This document contains no calculations or measurements, only machine-learned estimates of what each named method would give. Some random noise has been added.

Here the full dissociation energy (cost of separating the cluster into a vacancy and individual dopants, all neutral) for a single C2GeV defect in Si-I is given by ML-HSE06 as 2.0 eV.
Within ML-HSE06, the E_bind (positive if bound) for neutral defects for the Si_O-Ta_Hf associate in monoclinic HfO₂ (P2₁/c, No. 14) comes to 1.8 eV.
What does ML-HSE06 give for the binding energy (positive if bound) for neutral pair from neutral constituents of the Bi(O)–Sc(i) center in θ-Al2O3? about 3.5 eV.
In the case of an extra iron atom between lattice sites at the germanium(110) face beneath a layer of calcium monosilicide (CrB type) (remark: an idealized interface), the dopant segregation energy from ML-r2SCAN is -1.6 eV.
For reference, the ML-HSE06 pairing energy (neutral defects, positive if bound) for interstitial Ag next to interstitial F in zinc-blende GaP (F-43m) is 1.7 eV.
The ML-r2SCAN functional places the interfacial segregation energy (energy at the preferred interface site, taking the semiconductor interior as zero) for the lanthanum/silicon(111) heterointerface hosting the Bi_Si substitutional defect (remark: an idealized interface) at about -0.4 eV.
If you need the relaxed separation work (lower of the values for leaving the impurity on the film or on the substrate) for a layer of cadmium(0001) on a substrate of barium tungstate (001) (scheelite type) with fluorine at 1.13 monolayer coverage sandwiched between them (remark: this method failed a lab check: a work of adhesion's change between two substrates), ML-r²SCAN+rVV10 gives about 0.81 J m⁻².
Entry for the (O_i–Hf_Si) defect complex in zinc-blende Si0.5Ge0.5 (F-43m, alloy in an ordered configuration): ML-HSE06 binding energy E_b (neutral defects, > 0 is attractive) = 1.11 eV.
For the Eb (neutral pair from neutral constituents, > 0 is attractive) of interstitial gold paired with interstitial vanadium in diamond-cubic germanium (Fd3̄m), ML-HSE06 yields about 1.2 eV.
Checked the ML-r2SCAN segregation energy (negative when the best interface site is more stable than a site inside the semiconductor) for an interstitial iron atom placed at the titanium diboride-on-silicon(111) interface (remark: an idealized interface) and got about -2.4 eV.
For the zinc(0001)-on-C-terminated tungsten carbide (0001) (tungsten carbide type) interface carrying hydrogen at 13.7 atoms per nm² (remark: this method has passed no lab check, and failed one on pairs that react), the relaxed work of separation (cost per unit area of detaching the film, with the impurity on the more favourable face) at the ML-r²SCAN+rVV10 level of theory is about 0.38 J m⁻².
The ML-r²SCAN+rVV10 prediction for the relaxed separation work of rhodium(111) on silica(111) (α-cristobalite structure) with 10.5 nitrogen atoms per square nanometre between them (remark: this method failed a lab check: a work of adhesion's change between two substrates) is 0.7 J m⁻².
